GaIr₂Si [P2₁/c, #14] by ML-r2SCAN -> αs (opaque sample) 50.9 %
Zn₅Pt₂Sr₅ [Cmcm, #63] by ML-r2SCAN -> αs (opaque sample) 36.6 %
AlRhSc [Pnma, #62] by ML-r2SCAN -> αs (opaque sample) 41.2 %
Pd₅CaSrGe₂ [P3m1, #156] by ML-r2SCAN -> αs (opaque sample) 38.5 %
Y5Cu3 [I4/mcm] by ML-r2SCAN -> αs (opaque sample) 38.6 %
Ag₂VNb [P4/mmm, #123] by ML-r2SCAN -> αs (opaque sample) 37.0 %
RhLaGe [Pnma, #62] by ML-r2SCAN -> αs (opaque sample) 48.1 %
AuCuCa₄Sr₂Ba₂ [P2₁/c, #14] by ML-r2SCAN -> αs (opaque sample) 34.4 %
RhFe₅Hf₃N₇ [Amm2, #38] by ML-r2SCAN -> αs (opaque sample) 51.8 %
Ba2Ag4Cu3Sn [P3m1] by ML-r2SCAN -> αs (opaque sample) 37.6 %
GaZn₆Y₆Pr₈Ca [Pm, #6] by ML-r2SCAN -> αs (opaque sample) 40.2 %
Rh₅Pt₁₁Ag₄La₅ [I4/m, #87] by ML-r2SCAN -> αs (opaque sample) 39.8 %